ML-r2SCAN with HSE06 band edges gives an Ag vacancy (V<sub>Ag</sub>) in tetragonal AgLi<sub>2</sub>PSe<sub>4</sub> (space group I-42m, no. 121) (at the allowed chemical potentials that minimize its formation energy) (remark: further charges may be stable) a ΔH<sub>f</sub> (E<sub>F</sub> = E<sub>VBM</sub> + E<sub>g</sub>/2) of -0.09 eV.
ML-r2SCAN with HSE06 band edges predicts that a substitutional F impurity at the Se site (F<sub>Se</sub>) in cubic zinc(II) selenide (space group F-43m, no. 216) (at the allowed chemical potentials that minimize its formation energy) (remark: further charges may be stable) has a ΔH<sub>f</sub> (E<sub>F</sub> = E<sub>VBM</sub> + E<sub>g</sub>/2) of 1.14 eV.
ML-r2SCAN with HSE06 band edges predicts that a C antisite on the N site (C<sub>N</sub>) in hexagonal Al<sub>5</sub>C<sub>3</sub>N (space group P6<sub>3</sub>/mmc, no. 194) (at the allowed chemical potentials that minimize its formation energy) (remark: further charges may be stable) has a ΔH<sub>f</sub> (E<sub>F</sub> = E<sub>VBM</sub> + E<sub>g</sub>/2) of 0.61 eV.
ML-r2SCAN with HSE06 band edges predicts that a substitutional Ho impurity at the Sr site (Ho<sub>Sr</sub>) in trigonal SrNi<sub>2</sub>S<sub>3</sub> (space group P-3m1, no. 164) (at the allowed chemical potentials that minimize its formation energy) (remark: further charges may be stable) has a ΔH<sub>f</sub> (E<sub>F</sub> = E<sub>VBM</sub> + E<sub>g</sub>/2) of 0.87 eV.
ML-r2SCAN with HSE06 band edges gives Rb on Sb's site in RbHf2Sb3O12 (space group R-3c) (in the growth that favours it most) (remark: further charges may be stable) a ΔH<sub>f</sub> (E<sub>F</sub> = E<sub>VBM</sub> + E<sub>g</sub>/2) of 6.01 eV.
ML-r2SCAN with HSE06 band edges gives a beryllium-for-aluminum substitution in SrGaAlSe₄ (space group P4/nbm, tetragonal) (growth conditions giving the lowest defect formation energy) (remark: further charges may be stable) a ΔH<sub>f</sub> (E<sub>F</sub> = E<sub>VBM</sub> + E<sub>g</sub>/2) of 0.28 eV.
ML-r2SCAN with HSE06 band edges gives a substitutional Cr impurity at the Al site (Cr<sub>Al</sub>) in triclinic Ba<sub>3</sub>Al<sub>4</sub>O<sub>9</sub> (space group P-1, no. 2) (at the allowed chemical potentials that minimize its formation energy) (remark: further charges may be stable) a ΔH<sub>f</sub> (E<sub>F</sub> = E<sub>VBM</sub> + E<sub>g</sub>/2) of 0.61 eV.
ML-r2SCAN with HSE06 band edges predicts that Mg on La's site in LaCuO2 (space group R-3m) (in the growth that favours it most) (remark: further charges may be stable) has a ΔH<sub>f</sub> (E<sub>F</sub> = E<sub>VBM</sub> + E<sub>g</sub>/2) of 1.36 eV.